These calculated values have been blurred a little, so none is exact.

The approximate hybrid DFT (HSE06) number for the pairing energy (neutral defects, positive if bound) of the Si-Si pair (Si(Al)–Si(Al)) in zinc blende aluminum arsenide (F-43m) is about 0.57 eV.
For a substitutional N impurity at the O site in anatase (titanium dioxide) (remark: the host may rearrange around N_O(+7); N_O(+7) may not be converged), the (+7/+5) thermodynamic transition level above the valence band edge expected from approximate hybrid DFT (HSE06) is 1.38 eV.
The value we adopt for the approximate hybrid DFT (HSE06) (+2/+1) thermodynamic transition level above the valence band edge of the Ti-Si pair (Ti(Hf)–Si(Hf)) in monoclinic hafnium oxide (P21/c) (remark: the host may rearrange around Si_Hf–Ti_Hf(+2)) is 0.57 eV.
According to approximate hybrid DFT (HSE06), the band offset shift (Si0.5Ge0.5 − Si) for C in place of Ge or Si at the interface of Si0.5Ge0.5 on Si(001) (1.69×10¹⁴ per cm²) (remark: the alloy is an ordered stand-in) equals 0.0 eV.
The conduction band lineup (Al0.375Ga0.625Sb measured from Al0.75Ga0.25Sb) obtained with approximate HSE06+SOC for the Ga0.25Al0.75Sb/Ga0.625Al0.375Sb heterojunction, (001) orientation, at the in-plane lattice constant of GaSb is -0.2 eV.
For the S-Al pair (S(O)–Al(Zn)) in wurtzite zinc oxide (P63mc), the pairing energy (neutral defects, positive if bound) expected from approximate hybrid DFT (HSE06) is -0.35 eV.
Here the valence band lineup (LaOI measured from LaOBr) for a vertical LaOBr/LaOI heterostructure of monolayers (remark: this method failed a lab check: barrier for holes) is given by approximate r2SCAN+rVV10 with HSE06 band edges as about 1.45 eV.
Property: migration barrier within the (0 0 1) plane; system: migration of the vanadium interstitial in 4H-silicon carbide (q=0, unpaired electrons: 1) (remark: The lowest form's or the saddle's largest moves, in the smaller cell and then in HSE06, add up to over 0.8 Å, so HSE06's value is less sure); approximate hybrid DFT (HSE06) value: 3.15 eV.
For vacancy-mediated S diffusion on the O sublattice in polar orthorhombic hafnium oxide (q=+2), approximate DFT (r2SCAN) gives the (0 1 0) in-plane migration barrier (upper bound) as about 2.32 eV.
The approximate DFT (r2SCAN) prediction for the (1 0 -1) in-plane migration barrier (upper bound) of La migration by the interstitial mechanism in InGaZnO4 (P2/m, ordered crystalline, charge +3) (remark: In r2SCAN another form that isn't compact lies up to 0.5 eV below the one that the barrier counts from) is about 2.3 eV.
For the band offset shift (GaAs − Ge) of the O interstitial at the interface between GaAs and the Ge(110) substrate (1.46×10¹⁴ per cm²), approximate DFT (r2SCAN) yields about 0.0 eV.
